strontium pyroarsenate (space group P$\bar{1}$) by ML-r2SCAN meta-GGA → theoretical minimum κ$_{L}$ 0.91 W/(m K)
YSr2Al (space group I4/mmm) by ML-r2SCAN meta-GGA (remark: probably metallic, and in good metals electrons carry most of the heat) → theoretical minimum κ$_{L}$ 0.409 W/(m K)